Machine-learning estimates, not calculations

ML-predicted r²SCAN+rVV10 run on Al(111)/PtSi(111) (MnP type) interface (remark: this method has passed no lab check, and failed one on pairs that react) finished: ideal work of separation (W_sep) = 2.5 J/m²
ML-predicted r²SCAN+rVV10 run on HgIn(01-12)/CaO(100) interface (remark: this method failed a lab check: work of separation) finished: separation work = 0.6 J/m²
ML-predicted r²SCAN+rVV10 run on Pm-3m YPt3(100) on P41212 Ti5Si4(001) finished: separation work = 5.3 J/m²
ML-predicted r²SCAN+rVV10 run on Bi4Se3(0001)/YGa2(10-11) interface finished: separation work = 1.2 J/m²
ML-predicted r²SCAN+rVV10 run on P4/mmm CoPt(100) on P-421c Pd4S(100) finished: separation work = 3.5 J/m²
ML-predicted r²SCAN+rVV10 run on Cu3NbSe4(100)/LaSF(001) interface finished: separation work = 0.9 J/m²
ML-predicted r²SCAN+rVV10 run on NiSb(10-10)/MnPt(110) interface finished: separation work = 2.2 J/m²
ML-predicted r²SCAN+rVV10 run on Bi(0001)/CaZrO3(001) (orthorhombic perovskite type) interface (remark: this method failed a lab check: a work of adhesion's change between two substrates) finished: ideal work of separation (W_sep) = 0.4 J/m²
ML-predicted r²SCAN+rVV10 run on Re(0001) on B-ended VB2(0001) (aluminium diboride structure) (remark: this method has passed no lab check, and failed one on pairs that react) finished: ideal work of separation (W_sep) = 4.9 J/m²
ML-predicted r²SCAN+rVV10 run on Pm-3n Mo3Ga(100) on Pm-3m SrTl(100) finished: separation work = 2.4 J/m²
ML-predicted r²SCAN+rVV10 run on Ir3Ge7(100)/TiAlN2(001) [rock salt (100)] interface finished: separation work = 2.1 J/m²
ML-predicted r²SCAN+rVV10 run on Sn(101)/TaAs2(20-1) interface finished: separation work = 1.4 J/m²
ML-predicted r²SCAN+rVV10 run on P21/c TaON(111) on Ima2 Ba2In2O5(100) finished: separation work = 1.8 J/m²
ML-predicted r²SCAN+rVV10 run on V(110)/N-ended TaN(0001) (tungsten carbide structure) interface (remark: this method has passed no lab check, and failed one on pairs that react) finished: ideal work of separation (W_sep) = 7 J/m²
ML-predicted r²SCAN+rVV10 run on YGe(001)/Lu(10-11) interface finished: separation work = 2.1 J/m²
ML-predicted r²SCAN+rVV10 run on LiO(10-10)/Sb2Te2Se(0001) interface finished: separation work = 0.2 J/m²
ML-predicted r²SCAN+rVV10 run on MoSi2(001)/Nb3B4(001) interface finished: separation work = 4.8 J/m²
ML-predicted r²SCAN+rVV10 run on BaNiO3(11-20)/SnSe(010) [Cmcm] interface finished: separation work = 0.8 J/m²
ML-predicted r²SCAN+rVV10 run on Sc(0001)/BeO(10−10) (wurtzite type) interface (remark: this method failed a lab check: a work of adhesion's change between two substrates) finished: ideal work of separation (W_sep) = 1 J/m²
ML-predicted r²SCAN+rVV10 run on Pnma La2TiO5(001) on F-43m AlAs(110) finished: separation work = 1.8 J/m²
ML-predicted r²SCAN+rVV10 run on Fm-3m Ir(111) on P6/mmm SrAg5(11-21) finished: separation work = 2.9 J/m²
ML-predicted r²SCAN+rVV10 run on Tl(0001) on V-ended V3Si(111) (A15 structure) (remark: this method has passed no lab check, and failed one on pairs that react) finished: ideal work of separation (W_sep) = 2.2 J/m²
ML-predicted r²SCAN+rVV10 run on VNi3(101)/Co2FeAl(111) interface finished: separation work = 5.5 J/m²
ML-predicted r²SCAN+rVV10 run on hexagonal NbN(10-12)/YCu5(10-10) interface finished: separation work = 3.5 J/m²